Estimated by a model fitted to DFT

1. α-quartz SiO2 (P3221), C replacing an O atom paired with a Si vacancy: ML-HSE06 binding energy (positive if they attract) (C_O(+2) + v_Si(0) → C_O–v_Si(+2)) 10.2 eV
2. monoclinic HfO2, Na_Hf-Ti_Hf complex: ML-predicted HSE06 binding energy (positive if they attract) (Na_Hf(-1) + Ti_Hf(0) → Na_Hf–Ti_Hf(-1)) 0.54 eV
3. HfZrO4 (Pc), complex of the Lu-on-Hf substitution and the Y-on-Zr substitution at nearest-neighbour separation, an ordered alloy: ML-predicted HSE06 fixed-charge binding energy (q = +1) 0.79 eV
4. sapphire (Al2O3), nearest-neighbor pair of W in place of one Al atom and a Li_Al substitution: ML-HSE06 complex binding energy with E_F at mid-gap 1.36 eV
5. diamond, potassium interstitial beside a boron atom occupying a carbon site: ML-estimated HSE06 binding energy with pair and constituents neutral 6.54 eV
6. wurtzite AlN, P substituting for Al with an interstitial O atom as its nearest neighbour: surrogate HSE06 stabilization energy of the pair in P_Al(+2) + O_i(-2) → P_Al–O_i(0) 2.9 eV
7. β-Si3N4, complex of Ta substituting for Si and C occupying one N site at nearest-neighbour separation: estimated HSE06 E_B (neutral) 2.83 eV
8. bixbyite In2O3, S_O-W_In pair: ML-predicted HSE06 Fermi-level-dependent binding energy at mid-gap -0.51 eV
9. crystalline InGaZnO4, with Ga and Zn ordered in rows, one P atom in place of a host In atom next to Sb occupying one Zn site: ML-estimated HSE06 binding energy of the neutral pair 0.47 eV
10. diamond cubic Si, Pd on Si's site next to Te on Si's site: ML-estimated HSE06 equilibrium binding energy at mid-gap 1.17 eV
11. cubic GaAs, substitutional Ba on the Ga sublattice paired with a Nb atom occupying a Ga site: ML-predicted HSE06 equilibrium binding energy at mid-gap 0.47 eV
12. monoclinic ZrO2, Ti_Zr-K_i pair: ML-HSE06 energy gain upon Ti_Zr(-2) + K_i(+1) → Ti_Zr–K_i(-1) 0.98 eV